Sc3CuGa2 (P4/mmm), (001) surface
functional: ML-r2SCAN+rVV10
surface energy σ: 1.76 J m⁻²

Pb₃Ag/HfO₂ gate stack
functional: ML-r²SCAN
remark: a learned potential made the glass; this method failed a lab check
EWF: 4.09 eV

cubic Hf₄N (Pm3̄m, cubic), (111) slab
functional: ML-r²SCAN
surface energy σ: 2.07 J m⁻²

ErSi/β-Ga₂O₃(010)
functional: ML-r2SCAN with HSE06 band edges
remark: this method failed a lab check; 4f levels left out
electron Schottky barrier: 0.04 eV

TiCu₂Al/3C-SiC(110)
functional: ML-r2SCAN with HSE06 band edges
remark: this method failed a lab check
electron Schottky barrier: 0.50 eV

tetragonal Mn₈CoNiPt₆ (P4₂/mcm, tetragonal)
functional: ML-r²SCAN
predicted bandgap: 0.00 eV

β-Al₁.₅Ga₀.₅O₃–β-Al₀.₇₅Ga₁.₂₅O₃ heterointerface (substrate: β-AlGaO₃(010))
functional: an ML model of a dielectric-dependent hybrid + SOC
remark: this method failed a lab check
conduction band offset of the second layer with respect to the first layer: -0.74 eV

PbTiO₃–SrTi₀.₇₅Ge₀.₂₅O₃ heterointerface (substrate: Ba₀.₅Pb₀.₅TiO₃(001))
functional: an ML model of a dielectric-dependent hybrid + SOC
remark: this method failed a lab check
conduction band offset of the second layer with respect to the first layer: 0.21 eV

tetragonal K₂Cu₁₂SbSe₉ (P4/mmm, tetragonal)
functional: ML-r²SCAN
formation energy: -0.34 eV/atom

FeGa2Al (Cmmm), at 300 K
functional: ML-r²SCAN
lattice thermal conductivity κ_pure of isotopically pure material: 6.4 W/m·K

Hg3As2Sb2 (R-3m)
functional: ML-r2SCAN+D4
predicted bandgap: 0.00 eV

monoclinic Ge(SO₃)₂ (P2₁/c, monoclinic), silicon on the germanium site
functional: ML-HSE06
remark: further charges may be stable
(0/1-) level relative to the valence band maximum: 4.55 eV

amorphous Si₀.₉Al₀.₁ON₀.₆₄
functional: ML-r2SCAN+rVV10
remark: a learned potential made the glass
formation energy per atom: -2.13 eV/atom

Cu3(BO3)2 (P-62m)
functional: ML-r2SCAN+U
remark: without LO-TO splitting
ω_max(Γ): 1357 cm-1

orthorhombic Pd₅Ga₂As (Pbam, orthorhombic)
functional: ML-r²SCAN
bulk elastic modulus: 154 GPa

orthorhombic CaAuScS₃ (Cmcm, orthorhombic), (100) slab
functional: ML-RPBE
RPBE E_ad(OH): 0.28 eV

orthorhombic SrSnO₃ (Pnma, orthorhombic), fluorine on the oxygen site, optimal growth conditions for forming the defect
functional: ML-r2SCAN with HSE06 band edges
remark: further charges may be stable
formation energy with the Fermi level at midgap: -0.41 eV

VSn₂/AlGaN₂(101̄0)
functional: ML-r²SCAN
areal energy density of the interface: 1.53 J m⁻²

tetragonal HfTiAs (I4/mmm, tetragonal), (001) slab
functional: ML-r²SCAN
H adsorption energy (r2SCAN): -0.67 eV

AgUS3 (C2/m)
functional: ML-HSE06
electronic part of the relative permittivity (ε_el): 7.69

tetragonal CaPt₂Zn₂ (I4/mmm, tetragonal), platinum vacancy (V_Pt) diffusion, path: the easiest
functional: ML-r2SCAN on a learned potential's paths
E_m: 1.52 eV

NaTa₀.₂₅Sb₀.₇₅O₃–LaGa₀.₇₅In₀.₂₅O₃ heterointerface (substrate: SrTiO₃(001))
functional: an ML model of a dielectric-dependent hybrid + SOC
remark: this method failed a lab check
valence band offset of the first layer with respect to the second layer: -0.71 eV

amorphous Se₅₉Si₂₉Sb₁₂
functional: ML-r2SCAN+D3
remark: a learned potential made the glass
formation energy per atom: -0.30 eV/atom

tetragonal Zn₂HfGeO₆ (P4₂/mcm, tetragonal)
functional: ML-HSE06
predicted bandgap: 3.93 eV